ML estimates for real and hypothetical materials

an ML model of a dielectric-dependent hybrid+SOC predicts that Ca<sub>0.5</sub>Pb<sub>0.5</sub>Hf<sub>0.5</sub>Ti<sub>0.5</sub>O<sub>3</sub>/CaSnO<sub>3</sub>, coherently strained to (001)-oriented SrTiO<sub>3</sub> (remark: this method failed a lab check) has an electron barrier from the first layer into the second of 0.0 eV.